Estimates for ideal, clean interfaces

Within ML-r²SCAN+rVV10, the TaSi2(10-10) (P6_422)/Y4C5(010) (Pbam) interface is found to have a work of separation per unit area of 3.65 J/m^2. Pm-3m ScAl3(100) on Pnma CsPbBr3(010) was studied in ML-r²SCAN+rVV10 (remark: this method failed a lab check: work of separation), where its work of separation per unit area equals 0.96 J/m^2. the Hf2Si(101) (I4/mcm)/NiGe(101) (Pnma) interface was studied in ML-r²SCAN+rVV10, where its work of separation per unit area equals 3.79 J/m^2. I41md TaAs(103) on P63/mmc Ru(0001) was studied in ML-r²SCAN+rVV10, where its work of separation per unit area equals 3.72 J/m^2. the LaCu2(10-10) (P6/mmm)/NbTe4(100) (P4/mcc) interface was studied in ML-r²SCAN+rVV10, where its work of separation per unit area equals 2.06 J/m^2. Within ML-r²SCAN+rVV10, the TmTl(111) (Pm-3m)/MoO3(100) (Pnma) interface (remark: this method failed a lab check: work of separation) is found to have a work of separation per unit area of 3.31 J/m^2. Within ML-r²SCAN+rVV10, the Ba2Nb5O9(001) (P4/mmm)/AlInAs2(001) (P-4m2) [zincblende (100)] interface (remark: this method failed a lab check: work of separation) is found to have a work of separation per unit area of 1.19 J/m^2. the TiSi2(111) (Fddd)/SiTe2(01-11) (P-3m1) interface was studied in ML-r²SCAN+rVV10, where its work of separation per unit area equals 1.14 J/m^2. the CuAu3(100) (Pm-3m)/TiN(100) (Fm-3m) interface was studied in ML-r²SCAN+rVV10, where its work of separation per unit area equals 1.69 J/m^2. Within ML-r²SCAN+rVV10, the CrB4(001) (Pnnm)/K3Sb(0001) (P6_3/mmc) interface (remark: this method failed a lab check: work of separation) is found to have a work of separation per unit area of 0.81 J/m^2. Within ML-r²SCAN+rVV10, the Fe2B(101) (I4/mcm)/HfO2(100) (Pca2_1) interface (remark: this method failed a lab check: work of separation) is found to have a work of separation per unit area of 1.47 J/m^2. the BaSiF6(11-20) (R-3m)/BaSnO3(110) (Pm-3m) interface was studied in ML-r²SCAN+rVV10, where its work of separation per unit area equals 0.56 J/m^2.